Values estimated by a neural network for real and hypothetical materials

When Sr2CuAg3 (Fmmm) is calculated with ML-r2SCAN, the shear modulus is 19.1 GPa.
We ran ML-r2SCAN on Ba5Ni2P3Au7 (R-3m) and found that its shear modulus is 22.8 GPa.
When Nb3Rb6SeTe12Zn (P-1, no. 2) is calculated with ML-r2SCAN+rVV10, the shear modulus is 6.9 GPa.
We ran ML-r2SCAN on Ca3In8Mg3 (Immm, no. 71) and found that its shear modulus is 23.9 GPa.
When AlBaIn2Ni (P-1, no. 2) is calculated with ML-r2SCAN, the shear modulus is 27.5 GPa.
We ran ML-r2SCAN+rVV10 on ClI2La (P21/m, no. 11) and found that its shear modulus is 12.8 GPa.
When Cr2MnMoO6 (P4/mbm, no. 127) is calculated with ML-r2SCAN+U, the shear modulus is 92 GPa.
We ran ML-r2SCAN on AuGa4MnRh6 (Immm, no. 71) and found that its shear modulus is 80 GPa.